Formula	Space group	System	Theory	Work function [eV]
Zr2CO(31-1) surface	No. 15	-	ML-r2SCAN meta-GGA	2.22
Hf2Zn3	F-43m	(110) surface	ML-r2SCAN meta-GGA	4.28
VTa2B2(111) surface	No. 127	-	ML-r2SCAN meta-GGA	4.50
Ni4NbB2(010) surface	No. 65	-	ML-r2SCAN meta-GGA	4.65
TlPtRhV(001) surface	No. 119	-	ML-r2SCAN meta-GGA	3.96
FeIr3Dy2(11-23) surface	No. 166	-	ML-r2SCAN meta-GGA	3.82
Ho2NbC2(10-12) surface	No. 164	-	ML-GGA-PBEsol	3.11
Sc2CuSe4(111) surface	No. 227	-	ML-r2SCAN meta-GGA	4.93